Surrogate-model predictions

crystal; system; method; remark; result
m-ZrO2; nearest-neighbor pair of a S_O substitution and C substituting for O; surrogate HSE06; shallow levels aren't counted; +4/+2 thermodynamic level (from VBM) 2.62 eV
zircon-type HfSiO4; nearest-neighbor pair of titanium on the hafnium site and a C_O substitution; estimated HSE06; shallow levels aren't counted; +3/+2 level relative to the VBM 2.23 eV